Estimated by a model fitted to DFT

{"formula": "diamond cubic Si", "sg": "Fd-3m", "case": "Ag on Si's site next to interstitial Si", "xc": "estimated DFT-HSE06", "remark": "shallow levels aren't counted", "charge-state transition level (+1/0) referenced to the VBM [eV]": 0.67}
{"formula": "zinc-blende InP", "sg": "F-43m", "case": "Cd on In's site next to interstitial Co", "xc": "ML-DFT-HSE06", "remark": "shallow levels aren't counted", "charge-state transition level (+1/0) referenced to the VBM [eV]": 0.61}
{"formula": "θ-Al2O3", "sg": "C2/m", "case": "Fe on Al's site next to interstitial Be", "xc": "estimated DFT-HSE06", "E_bind (EF at the CBM, > 0 is attractive) [eV]": 0.85}
{"formula": "hexagonal boron nitride", "case": "complex formed by a Re substitutional on B and a Lu substitutional on B", "xc": "ML-predicted DFT-HSE06", "E_bind (EF at the CBM, > 0 is attractive) [eV]": 1.02}